Approximate values from a learned model for materials that may not exist (not first-principles results).

## amorphous La46Hf33Al21 oxynitride with 31% N
ML-r2SCAN+rVV10 results
remark: a learned potential made the glass
mass density (ρ): 6.84 g/cm3

## ZnRu$_2$Sb(1 1 1) in No. 225
ML-DFT (PBEsol) results
γ$_{surf}$: 2.01 J/m²

## RbTlHgBr$_4$ in No. 2
ML-r2SCAN+U+rVV10 results
conduction-band effective mass: 1.00 m_e

## tetragonal Hf$_2$Ge(211)/orthorhombic LaYO$_3$(110) contact
ML-r2SCAN+rVV10 with HSE06 band edges results
remark: this method failed a lab check
electron injection barrier: 2.37 eV

## Rb$_9$Ti$_2$O$_9$ in No. 2, Lu-on-Ti substitution, at the allowed chemical potentials that minimize its formation energy
ML-r2SCAN with HSE06 band edges results
remark: further charges may be stable
formation energy with the Fermi level at midgap: 0.90 eV

## barium sulphide(1 0 0) in No. 136
ML-r2SCAN+rVV10 results
ionization energy: 4.50 eV

## cubic Ar(100)/orthorhombic SrCaSi(001)
ML-r2SCAN+rVV10 with HSE06 band edges results
valence-band edge of Ar above that of SrCaSi: -7.25 eV

## Be$_4$B/Ge(110) contact
ML-r2SCAN with HSE06 band edges results
remark: this method failed a lab check
electron injection barrier: 0.39 eV

## Mn$_4$Ga$_5$Sn(1 2 1) in No. 83
ML-RPBE results
adsorption energy of atomic hydrogen at the GGA-RPBE level: -0.08 eV

## KYS2 in R-3m
ML-HSE06 hybrid DFT results
clamped-ion dielectric permittivity ε(∞): 4.32

## Mn2Al3Si in Fd-3m
ML-r2SCAN meta-GGA results
estimated E$_{gap}$: 0.00 eV

## hexagonal Os(0001)/cubic YNiSb(110) stack
ML-r2SCAN+rVV10 results
remark: this method failed a lab check
work of separation (WoS): 3.34 J/m²

## amorphous Ta26Sb11Se35Y28
ML-r2SCAN with HSE06's shift results
remark: a learned potential made the glass; this method failed a lab check
estimated Tauc optical gap: 2.22 eV

## GaSi$_6$O$_{12}$ in No. 148
ML-r2SCAN meta-GGA results
estimated E$_{gap}$: 0.60 eV

## HfAg2Sn2Pt2S9 in P-3m1
ML-r2SCAN meta-GGA results
E$_{form}$: -0.62 eV/atom

## Cu3Au(111) on ZrN(001) (rock salt structure)
ML-r2SCAN+rVV10 results
remark: this method failed a lab check
interfacial cleavage energy: 2.39 J/m²

## La$_2$Fe$_5$Sn in No. 8
ML-r2SCAN meta-GGA results
shear modulus: 30.9 GPa

## LiInSiTe$_4$ in No. 17
ML-HSE06 hybrid DFT results
estimated E$_{gap}$: 1.89 eV

## Sr$_3$GaN$_3$ in No. 176, Mg-on-Ga substitution
ML-r2SCAN with HSE06 band edges results
remark: further charges may be stable
(-1/0) charge transition level above the VBM: 0.65 eV

## Tl$_2$ReTcS$_4$ in No. 1
ML-r2SCAN and r2SCAN+rVV10 results
static ε$_r$: 18.2

## NaSbO$_3$/SrGeO$_3$ heterojunction grown on GdScO$_3$(001)
an ML model of a dielectric-dependent hybrid with spin–orbit coupling results
remark: this method failed a lab check
valence-band edge of NaSbO$_3$ above that of SrGeO$_3$: -0.80 eV

## β-Ga$_{0.75}$Al$_{1.25}$O$_3$/β-Al$_{0.25}$In$_{0.25}$Ga$_{1.5}$O$_3$ heterojunction grown on β-Sc$_2$O$_3$(001)
an ML model of a dielectric-dependent hybrid with spin–orbit coupling results
remark: this method failed a lab check
conduction-band edge of β-Al$_{0.25}$In$_{0.25}$Ga$_{1.5}$O$_3$ above that of β-Al$_{1.25}$Ga$_{0.75}$O$_3$: -1.11 eV

## BaRh(PO$_4$)$_2$ in No. 148
ML-r2SCAN+U and HSE06 results
static ε$_r$: 11.3

## SrCaCoN2 in C2/m
ML-r2SCAN and HSE06 results
clamped-ion dielectric permittivity ε(∞): 6.06

## cubic SiGe(110)/orthorhombic Mo$_2$C(101) stack
ML-r2SCAN+rVV10 results
remark: this method failed a lab check
work of separation (WoS): 3.32 J/m²

## K$_3$LiP$_2$S$_7$(1 1 0) in No. 20, from the bulk band edges
ML-HSE06 hybrid DFT results
ionization energy: 5.63 eV

## MgIn$_2$Al in No. 164
ML-r2SCAN+rVV10 results
shear modulus: 14.1 GPa

## glassy SnO$_2$-GeO$_2$-ZnO-Al$_2$O$_3$ (molar ratio 57.4:29.7:10.3:2.6)
ML-r2SCAN with HSE06's shift results
remark: a learned potential made the glass; this method failed a lab check
estimated Tauc optical gap: 2.62 eV

## ordered CdSe$_{0.25}$S$_{0.75}$ in No. 160, Br-on-S substitution
ML-HSE06 hybrid DFT results
remark: further charges may be stable
(0/+1) charge transition level above the VBM: 1.73 eV

## Sn(CO$_3$)(O$_2$) in No. 1
ML-r2SCAN+U+rVV10 results
remark: without LO-TO splitting
highest Γ-point phonon frequency: 1503 cm-1

## glassy La$_2$O$_3$-Al$_2$O$_3$-Nb$_2$O$_5$-TiO$_2$ (molar ratio 61.5:12.8:9.2:16.5)
ML-r2SCAN+rVV10 results
remark: a learned potential made the glass
formation energy per atom (E$_{form}$): -3.57 eV/atom

## BaMgS$_3$ in No. 185
ML-r2SCAN meta-GGA results
r2SCAN high-frequency relative permittivity: 4.74